ML estimates for materials that may not exist:

ML-r2SCAN+rVV10 with HSE06 band edges run on NaBr (110) grown on MgGeP₂ (100) finished: valence offset (film less substrate) = -2.57 eV
ML-HSE06 run on Cl₃Ge₁₂H₁₀N₃O₂ [#2] finished: estimated band gap = 2.57 eV
ML-r2SCAN+rVV10 run on Sc₂C (0001)/WS₂ (0001) (remark: this method failed a lab check) finished: work of separation = 1.75 J/m²
ML-r2SCAN+rVV10 with HSE06 band edges run on AlInP₂ (001) [zincblende (100)] grown on AlSb (110) finished: valence offset (film less substrate) = -0.53 eV